Surrogate-model predictions

Compound & Symmetry & Case & Functional & Remark & Result \\
\hline
rutile GeO2 & - & vacancy-mediated Sb_Ge (V_Ge partner) with charge -3 & ML-estimated HSE06 & - & diffusion barrier 3.23 eV \\
monoclinic HfO2 & - & Ta_Hf substitutional defect directly beside substitutional P on the Hf site & ML-predicted HSE06 & - & neutral binding energy 1.15 eV \\
rutile (TiO2) & - & nearest-neighbour pair of the Ti vacancy and Re occupying one Ti site & ML-estimated HSE06 & - & charge-conserving binding energy for Re_Ti(+3) + v_Ti(0) → Re_Ti–v_Ti(+3) 0.26 eV \\
zircon, ZrSiO4 & - & Al on the Si sublattice in the first coordination shell of Y substituting for Zr & ML-predicted HSE06 & - & complex binding energy, Al_Si(0) + Y_Zr(-1) → Al_Si–Y_Zr(-1) 0.09 eV \\
β-Ga2O3 & - & one Ni atom in an interstitial position directly beside Re substituting for Ga & estimated HSE06 & - & neutral binding energy 0.43 eV \\
silicon & - & interstitial Ni atom directly beside F at an interstitial site & ML-predicted HSE06 & - & binding energy (Fermi level at mid-gap) 0.21 eV \\
bulk hexagonal BN & - & one Ca atom in place of a host B atom directly beside Cl at a site normally held by N & ML-estimated HSE06 & - & binding energy for E_F pinned at mid-gap 3.71 eV \\
Si2N2O & Cmc21 & Ta interstitial with charge +1, orthorhombic & surrogate HSE06 & - & energy barrier for diffusion (excluding formation) 0.88 eV \\
SiC & F-43m & vacancy-mediated Cd_Si (V_Si partner) carrying total charge 0, 3C & estimated r2SCAN & - & migration barrier 5.2 eV \\
zinc-blende AlAs & F-43m & F on As's site next to P on Al's site & ML-estimated HSE06 & - & pair binding energy for a Fermi level at the conduction band's bottom 1.64 eV \\
wurtzite GaN & - & Nb on the Ga sublattice and the Cl_i defect side by side & estimated HSE06 & - & energy gain upon Nb_Ga(+2) + Cl_i(+1) → Nb_Ga–Cl_i(+3) -0.52 eV \\
α-quartz SiO2 & - & Ge on Si's site next to Re on Si's site & estimated HSE06 & - & binding energy of the +2 complex -0.01 eV \\
zinc-blende GaAs & - & P_Ga-Sn_Ga complex & estimated HSE06 & - & binding energy in the neutral charge state 0.21 eV \\
θ-Al2O3 & - & Hf on Al's site next to interstitial Li & ML-HSE06 & shallow levels aren't counted & ε(0/-2) above the valence band maximum 6.55 eV \\
LaAlO3 & R-3c & H migration by the interstitial mechanism, rhombohedral, charge +1 & estimated r2SCAN & - & migration barrier 0.49 eV \\
bixbyite In2O3 & Ia-3 & Ca on In's site next to interstitial K & estimated HSE06 & - & E_B (neutral) 2.58 eV \\
cuprite Cu2O & - & Al atom at an interstitial site [+3] & ML-estimated HSE06 & - & migration energy 0.79 eV \\
InGaZnO4 & P2/m & Ga_O-Sn_Ga pair, an ordered alloy & estimated HSE06 & - & binding energy at E_F = the valence band's top -1.87 eV \\
2H-WS2 & P63/mmc & Cu_i interstitial beside a Cu_W substitution & ML-predicted HSE06 & - & binding energy for Cu_W(-1) + Cu_i(+1) → Cu_W–Cu_i(0) 0.99 eV \\
wurtzite AlN & - & Ca on Al's site next to interstitial Cl & estimated HSE06 & shallow levels aren't counted & thermodynamic charge transition level (-1/-2) from the valence band 3.73 eV \\
MgO & - & S atom at an interstitial site [-2], rock-salt & ML-predicted HSE06 & - & long-range migration barrier 1.81 eV \\
zinc-blende BAs & - & W_B-N_i complex & estimated HSE06 & shallow levels aren't counted & location of ε(+2/+1) above the valence band edge 0.68 eV \\
hcp Ti & - & P_Ti with a neighbouring V_Ti & ML-r2SCAN & - & migration barrier 1.24 eV \\
monoclinic ZrO2 & - & I substituting for O next to Lu substituting for Zr & ML-predicted HSE06 & shallow levels aren't counted & CBM-referenced depth of ε(+2/0) 4.21 eV \\